Values estimated by a neural network for materials that may not exist (not calculations).

ML-DFT (r2SCAN) predicts that AlMg2Zn4Ba (R-3m) has a daylight transmittance of a 10 nm film of 16 %.
ML-r2SCAN+SOC predicts that SnPb3Cl8 (I4/mmm) has a magnitude of the valence-band spin splitting of 0.0 meV.